Rough figures, taken from calculations and perturbed at random

approximate HSE06 predicts that the C_O-Ta_Zr complex in monoclinic ZrO2 (remark: the host may rearrange around C_O(+4)) has a reaction energy gain for C_O(+4) + Ta_Zr(+1) → C_O–Ta_Zr(+5) of -0.32 eV.